# Predictions of a model fitted to DFT for known or invented materials

We ran ML-HSE06+D3 on Ge6BAsW3O18 (P-1, triclinic) and found that its estimated energy gap is 2.56 eV.

When ordered SrCaHf0.5Zr0.5O4 (Pbam, orthorhombic) is calculated with ML-PBE0, the estimated energy gap is 5.98 eV.

We ran ML-G0W0 with spin-orbit coupling on Na2GaSbSe4 (C2, monoclinic) and found that its estimated energy gap is 2.15 eV.

We ran ML-hybrid DFT (HSE06) on Ag4In3Sb(SeO4)8 (C2/m, monoclinic) and found that its estimated energy gap is 2.73 eV.

We ran ML-hybrid DFT (HSE06) on Mg3Be4Al2Ga2Te13 (Pm, monoclinic) and found that its estimated energy gap is 1.57 eV.

We ran ML-hybrid DFT (HSE06) on Cs3Re2NCl10 (I4/mmm, tetragonal) and found that its estimated energy gap is 2.05 eV.

When Li4InTaO6 (C2, monoclinic) is calculated with ML-hybrid DFT (HSE06), the estimated energy gap is 5.62 eV.

When CsBeGaSb2 (I-4m2, tetragonal) is calculated with ML-hybrid DFT (HSE06), the estimated energy gap is 0.29 eV.

We ran ML-GW (G0W0 from r2SCAN) on (NH4)8Ga(TeBr6)3Br6 (Pm-3m, cubic) and found that its estimated energy gap is 1.80 eV.

When K3AuSe13 (P2/c, monoclinic) is calculated with ML-hybrid DFT (HSE06), the estimated energy gap is 1.42 eV.

When Zr6Ni5Ir10 (R32) is calculated with ML-hybrid DFT (HSE06), the estimated energy gap is 0.00 eV.

When Ca2Zn3O5 (Cm) is calculated with ML-hybrid DFT (HSE06), the estimated energy gap is 3.10 eV.

When BeMn2Sb2 (I41/acd, tetragonal) is calculated with ML-hybrid DFT (HSE06), the estimated energy gap is 0.47 eV.

We ran ML-hybrid DFT (HSE06) on Nb2PdSn (P21/m) and found that its estimated energy gap is 0.00 eV.

We ran ML-hybrid DFT (HSE06) on Ti2Cu2SnSb (I-42d) and found that its estimated energy gap is 0.00 eV.

When ScIrS3 (R-3m, rhombohedral) is calculated with ML-hybrid DFT (HSE06), the estimated energy gap is 1.77 eV.

We ran ML-hybrid DFT (HSE06) on La12W4O25Cl10 (P1, triclinic) and found that its estimated energy gap is 4.22 eV.

When NiPt4Rh4O (P-3m1, trigonal) is calculated with ML-hybrid DFT (HSE06), the estimated energy gap is 0.00 eV.

We ran ML-hybrid DFT (HSE06) on Ce3O4I (Cmcm, orthorhombic) and found that its estimated energy gap is 2.73 eV.

When Cd2BeTe2O (Cmc21, orthorhombic) is calculated with ML-hybrid DFT (HSE06), the estimated energy gap is 1.72 eV.

When Zr14SiGe7B2C2 (I-4m2) is calculated with ML-hybrid DFT (HSE06), the estimated energy gap is 0.00 eV.

We ran ML-hybrid DFT (HSE06) on C9H3Cl3Br4O5 (P21, monoclinic) and found that its estimated energy gap is 4.48 eV.

When CsZn2GaTe4 (C2221, orthorhombic) is calculated with ML-DD-r2SCANH with spin-orbit coupling, the estimated energy gap is 2.02 eV.

We ran ML-hybrid DFT (HSE06) on CdIn6Cl8 (R-3) and found that its estimated energy gap is 3.18 eV.